BaO7Y4 in P63/m, No. 176 | ML-HSE06 | high-frequency dielectric constant ε_∞ 3.56
CuAl/AlGaAs2(001) Schottky junction | ML-r²SCAN with HSE06 band edges (remark: this method failed a lab check) | n-type barrier height 0.88 eV
CuSe2Tm in Pnma, No. 62 | ML-r2SCAN | CBM effective mass 0.69 mₑ
high-barium disilicate, Al at an interstitial site, in the growth that favours it most | ML-r²SCAN with HSE06 band edges (remark: further charges may be stable) | midgap formation energy 1.14 eV